Approximate values: calculated results with some random noise added.

[approximate r2SCAN+rVV10 with HSE06 band edges] The valence offset (film less substrate) for Pnnm FeAs2(010)/Fdd2 Ag2O3(010) is about 0.93 eV.
The valence offset (film less substrate) for R-3m KSmS2(10-14)/Cmc21 BaZnF4(010) (remark: 4f levels left out), according to approximate r2SCAN+rVV10 with HSE06 band edges, is 4.15 eV.
What does approximate r2SCAN+rVV10 with HSE06 band edges give for the valence offset (film less substrate) of P-3m1 La2O2S(0001)/Fm-3m HfO2(111)? 0.2 eV.
Turning to P4mm BaTiO3(100)/P42/nmc HfO2(001), the approximate r2SCAN+rVV10 with HSE06 band edges valence offset (film less substrate) amounts to 1.55 eV.
Next is P63/mmc MoS2(0001)/F-43m SiC(111)B, where approximate r2SCAN+rVV10 with HSE06 band edges puts the valence offset (film less substrate) at -1.03 eV.
With exchange and correlation described by approximate r2SCAN+rVV10 with HSE06 band edges, the valence offset (film less substrate) for P-4m2 Si3Ge(110) [diamond structure (100)]/Pm-3m KZnF3(100) is 3.34 eV.
With approximate r2SCAN+rVV10 with HSE06 band edges, the valence offset (film less substrate) for P31c Si3N4(10-10)/Fd-3m MgAl2O4(110) is about 1.5 eV.
